{"compound": "Ca3HfCdGa6O15(-111) slab", "space_group": "P1, triclinic", "method": "ML-DFT (r2SCAN)", "ionization potential [eV]": 6.1}
{"compound": "TeS2(0001) slab", "space_group": "R-3m, rhombohedral", "method": "ML-r2SCAN+D4", "ionization potential [eV]": 6.2}
{"compound": "CaLaMnNbO6(001) slab", "space_group": "P21, monoclinic", "method": "ML-DFT (r2SCAN)", "ionization potential [eV]": 3.5}
{"compound": "Ra4YLuPu2O12(101) slab", "space_group": "P-421c, tetragonal", "method": "ML-r2SCAN+D4", "ionization potential [eV]": 3.5}
{"compound": "RaGeO3", "space_group": "P212121", "system": "(001) surface", "method": "ML-DFT (r2SCAN)", "ionization potential [eV]": 5.2}
{"compound": "Ba3Dy2O5Te(100) slab", "space_group": "P4/mmm, tetragonal", "method": "ML-DFT (r2SCAN)", "remark": "4f levels left out", "ionization potential [eV]": 3.0}
{"compound": "RbCs2Ho(PO4)2(0001) slab", "space_group": "P-3m1, trigonal", "method": "ML-DFT (r2SCAN)", "remark": "4f levels left out", "ionization potential [eV]": 5.1}
{"compound": "Cs4Ca3F10(001) slab", "space_group": "I4/mmm, tetragonal", "method": "ML-DFT (r2SCAN)", "ionization potential [eV]": 6.5}